{"formula": "AlP0.6875Sb0.3125/Al0.0625Ga0.9375As0.75P0.25 heterojunction, (001) orientation, at the in-plane lattice constant of GaAs", "xc": "ML-HSE06 with spin–orbit coupling", "remark": "this method failed a lab check", "valence-band offset (AlP0.6875Sb0.3125 minus Al0.0625Ga0.9375As0.75P0.25) [eV]": -0.06}
{"formula": "AlAs0.5Sb0.5/Hg0.0625Zn0.9375Te heterojunction, (001) orientation, at the in-plane lattice constant of CdTe", "xc": "ML-HSE06 with spin–orbit coupling", "remark": "this method failed a lab check", "valence-band offset (AlAs0.5Sb0.5 minus Hg0.0625Zn0.9375Te) [eV]": 0.15}
{"formula": "InAs/In0.125Al0.875Sb on GaSb(001)", "xc": "ML-HSE06 with spin–orbit coupling", "remark": "this method failed a lab check", "valence-band offset (InAs minus In0.125Al0.875Sb) [eV]": -0.31}
{"formula": "Si0.15625Ge0.84375/Si0.5Ge0.5 heterojunction, (001) orientation, at the in-plane lattice constant of Si", "xc": "ML-HSE06 with spin–orbit coupling", "remark": "this method failed a lab check", "valence-band offset (Si0.15625Ge0.84375 minus Si0.5Ge0.5) [eV]": 0.37}
{"formula": "In0.25Ga0.75As/AlAs0.75Sb0.25 on Si0.5Ge0.5(001)", "xc": "ML-HSE06 with spin–orbit coupling", "remark": "this method failed a lab check", "valence-band offset (In0.25Ga0.75As minus AlAs0.75Sb0.25) [eV]": 0.17}
{"formula": "GaAs0.75Sb0.25/Al0.8125Ga0.1875Sb heterojunction, (110) orientation, at the in-plane lattice constant of GaAs", "xc": "ML-HSE06 with spin–orbit coupling", "remark": "this method failed a lab check", "valence-band offset (GaAs0.75Sb0.25 minus Al0.8125Ga0.1875Sb) [eV]": -0.43}
{"formula": "Ge/CdSe heterojunction, (110) orientation, at the in-plane lattice constant of GaAs", "xc": "ML-HSE06 with spin–orbit coupling", "remark": "this method failed a lab check", "valence-band offset (Ge minus CdSe) [eV]": 1.09}
{"formula": "GaSb/Hg0.0625Cd0.75Mg0.1875Se heterojunction, (001) orientation, at the in-plane lattice constant of GaSb", "xc": "ML-HSE06 with spin–orbit coupling", "remark": "this method failed a lab check", "valence-band offset (GaSb minus Hg0.0625Cd0.75Mg0.1875Se) [eV]": 1.51}
{"formula": "GaP0.3125Sb0.6875/AlAs0.5625Sb0.4375 heterojunction, (001) orientation, at the in-plane lattice constant of InP", "xc": "ML-HSE06 with spin–orbit coupling", "remark": "this method failed a lab check", "valence-band offset (GaP0.3125Sb0.6875 minus AlAs0.5625Sb0.4375) [eV]": 0.59}
{"formula": "In0.375Al0.5Ga0.125P/Al0.4375Ga0.5625As0.25Sb0.75 heterojunction, (001) orientation, at the in-plane lattice constant of In0.625Al0.375As", "xc": "ML-HSE06 with spin–orbit coupling", "remark": "this method failed a lab check", "valence-band offset (In0.375Al0.5Ga0.125P minus Al0.4375Ga0.5625As0.25Sb0.75) [eV]": -0.86}
{"formula": "InAs/In0.625Al0.375As heterojunction, (001) orientation, at the in-plane lattice constant of InP", "xc": "ML-HSE06 with spin–orbit coupling", "remark": "this method failed a lab check", "valence-band offset (InAs minus In0.625Al0.375As) [eV]": 0.31}
{"formula": "InAs/In0.4375Al0.5625As0.75Sb0.25 heterojunction, (001) orientation, at the in-plane lattice constant of InAs", "xc": "ML-HSE06 with spin–orbit coupling", "remark": "this method failed a lab check", "valence-band offset (InAs minus In0.4375Al0.5625As0.75Sb0.25) [eV]": -0.05}
{"formula": "In0.8125Ga0.1875As/ZnSe0.0625Te0.9375 heterojunction, (001) orientation, at the in-plane lattice constant of In0.375Al0.625As", "xc": "ML-HSE06 with spin–orbit coupling", "remark": "this method failed a lab check", "valence-band offset (In0.8125Ga0.1875As minus ZnSe0.0625Te0.9375) [eV]": 0.01}
{"formula": "In0.4375Ga0.5625As/In0.8125Al0.1875As0.3125P0.6875 heterojunction, (001) orientation, at the in-plane lattice constant of In0.375Al0.625As", "xc": "ML-HSE06 with spin–orbit coupling", "remark": "this method failed a lab check", "valence-band offset (In0.4375Ga0.5625As minus In0.8125Al0.1875As0.3125P0.6875) [eV]": 0.37}
{"formula": "In0.3125Al0.6875As0.3125P0.6875/GaAs0.9375P0.0625 on GaAs(110)", "xc": "ML-HSE06 with spin–orbit coupling", "remark": "this method failed a lab check", "valence-band offset (In0.3125Al0.6875As0.3125P0.6875 minus GaAs0.9375P0.0625) [eV]": -0.63}
{"formula": "CdS0.875Se0.125/AlP heterojunction, (001) orientation, at the in-plane lattice constant of Ge0.90625Sn0.09375", "xc": "ML-HSE06 with spin–orbit coupling", "remark": "this method failed a lab check", "valence-band offset (CdS0.875Se0.125 minus AlP) [eV]": -0.64}
{"formula": "In0.5Ga0.5Sb/In0.0625Al0.9375Sb on AlSb(001)", "xc": "ML-HSE06 with spin–orbit coupling", "remark": "this method failed a lab check", "valence-band offset (In0.5Ga0.5Sb minus In0.0625Al0.9375Sb) [eV]": 0.53}
{"formula": "In0.125Ga0.875Sb/In0.6875Al0.0625Ga0.25As0.75Sb0.25 heterojunction, (001) orientation, at the in-plane lattice constant of In0.25Al0.75Sb", "xc": "ML-HSE06 with spin–orbit coupling", "remark": "this method failed a lab check", "valence-band offset (In0.125Ga0.875Sb minus In0.6875Al0.0625Ga0.25As0.75Sb0.25) [eV]": 0.28}
{"formula": "Hg0.125Zn0.875Se0.9375Te0.0625/GaAs heterojunction, (001) orientation, at the in-plane lattice constant of GaAs", "xc": "ML-HSE06 with spin–orbit coupling", "remark": "this method failed a lab check", "valence-band offset (Hg0.125Zn0.875Se0.9375Te0.0625 minus GaAs) [eV]": -0.56}
{"formula": "In0.8125Al0.125Ga0.0625Sb/MgSe0.0625Te0.9375 heterojunction, (001) orientation, at the in-plane lattice constant of ZnTe", "xc": "ML-HSE06 with spin–orbit coupling", "remark": "this method failed a lab check", "valence-band offset (In0.8125Al0.125Ga0.0625Sb minus MgSe0.0625Te0.9375) [eV]": 1.56}
{"formula": "Si0.875Ge0.125/Si0.40625Ge0.59375 heterojunction, (001) orientation, at the in-plane lattice constant of Si", "xc": "ML-HSE06 with spin–orbit coupling", "remark": "this method failed a lab check", "valence-band offset (Si0.875Ge0.125 minus Si0.40625Ge0.59375) [eV]": -0.49}
{"formula": "Hg0.5625Zn0.4375S0.5Se0.5/Hg0.5Zn0.5S heterojunction, (110) orientation, at the in-plane lattice constant of GaAs", "xc": "ML-HSE06 with spin–orbit coupling", "remark": "this method failed a lab check", "valence-band offset (Hg0.5625Zn0.4375S0.5Se0.5 minus Hg0.5Zn0.5S) [eV]": 0.44}
{"formula": "Al0.6875Ga0.3125Sb/Zn0.5Cd0.5Te heterojunction, (001) orientation, at the in-plane lattice constant of GaSb", "xc": "ML-HSE06 with spin–orbit coupling", "remark": "this method failed a lab check", "valence-band offset (Al0.6875Ga0.3125Sb minus Zn0.5Cd0.5Te) [eV]": 0.40}
{"formula": "In0.9375Ga0.0625As/AlAs0.375Sb0.625 heterojunction, (001) orientation, at the in-plane lattice constant of GaAs", "xc": "ML-HSE06 with spin–orbit coupling", "remark": "this method failed a lab check", "valence-band offset (In0.9375Ga0.0625As minus AlAs0.375Sb0.625) [eV]": -0.07}
{"formula": "In0.1875Al0.0625Ga0.75As/In0.0625Al0.9375As on InP(001)", "xc": "ML-HSE06 with spin–orbit coupling", "remark": "this method failed a lab check", "valence-band offset (In0.1875Al0.0625Ga0.75As minus In0.0625Al0.9375As) [eV]": 0.44}
{"formula": "Si0.46875Ge0.53125/Si0.28125Ge0.71875 heterojunction, (001) orientation, at the in-plane lattice constant of Si", "xc": "ML-HSE06 with spin–orbit coupling", "remark": "this method failed a lab check", "valence-band offset (Si0.46875Ge0.53125 minus Si0.28125Ge0.71875) [eV]": -0.20}
{"formula": "Ge/AlAs0.75Sb0.25 heterojunction, (110) orientation, at the in-plane lattice constant of Ge", "xc": "ML-HSE06 with spin–orbit coupling", "remark": "this method failed a lab check", "valence-band offset (Ge minus AlAs0.75Sb0.25) [eV]": 0.75}
{"formula": "GaAs0.875Sb0.125/In0.875Al0.125As heterojunction, (001) orientation, at the in-plane lattice constant of InP", "xc": "ML-HSE06 with spin–orbit coupling", "remark": "this method failed a lab check", "valence-band offset (GaAs0.875Sb0.125 minus In0.875Al0.125As) [eV]": 0.21}
{"formula": "In0.875Al0.125As/Al0.1875Ga0.8125As0.875P0.125 heterojunction, (001) orientation, at the in-plane lattice constant of In0.25Ga0.75As", "xc": "ML-HSE06 with spin–orbit coupling", "remark": "this method failed a lab check", "valence-band offset (In0.875Al0.125As minus Al0.1875Ga0.8125As0.875P0.125) [eV]": 0.20}
{"formula": "Al0.8125Ga0.1875P/InP on GaAs0.75P0.25(001)", "xc": "ML-HSE06 with spin–orbit coupling", "remark": "this method failed a lab check", "valence-band offset (Al0.8125Ga0.1875P minus InP) [eV]": -0.57}
{"formula": "In0.1875Ga0.8125Sb/In0.875Ga0.125As0.8125Sb0.1875 on InAs(001)", "xc": "ML-HSE06 with spin–orbit coupling", "remark": "this method failed a lab check", "valence-band offset (In0.1875Ga0.8125Sb minus In0.875Ga0.125As0.8125Sb0.1875) [eV]": 0.48}
{"formula": "AlAs0.75P0.25/AlP heterojunction, (001) orientation, at the in-plane lattice constant of AlAs0.75P0.25", "xc": "ML-HSE06 with spin–orbit coupling", "remark": "this method failed a lab check", "valence-band offset (AlAs0.75P0.25 minus AlP) [eV]": 0.28}